Rough figures, taken from calculations and perturbed at random

## β-Si3N4 in P63/m, Ti in place of one Si atom beside substitutional Si on the N sublattice
approximate HSE06 results
location of ε(0/-2) above the valence band edge: 4.26 eV

## polar orthorhombic HfO2, nearest-neighbour pair of substitutional C on the O site and the F-on-O substitution
approximate HSE06 results
+2/+1 ionization level above the VBM: 3.15 eV

## θ-Al2O3, complex of the O vacancy and one Ga atom in place of a host Al atom at nearest-neighbour separation
approximate HSE06 results
E(-1/-2) − E_VBM: 6.34 eV

## diamond cubic Si in Fd-3m, substitutional Sb on the Si sublattice paired with a C_i interstitial
approximate HSE06 results
0/-1 ionization level above the VBM: 0.72 eV

## wurtzite GaN, O substituting for N paired with Mn substituting for Ga at nearest-neighbour distance
approximate HSE06 results
transition level for +2/+1 relative to the VBM: 0.57 eV

## Hf0.5Zr0.5O2 in hafnia's polar orthorhombic form, with Hf and Zr in alternate (001) planes, one C atom in place of a host O atom with a single Ta atom replacing Hf as its nearest neighbour
approximate HSE06 results
remark: some electrons of C_O–Ta_Hf(-5) may be the host's own
thermodynamic charge transition level (-3/-5) from the valence band: 4.96 eV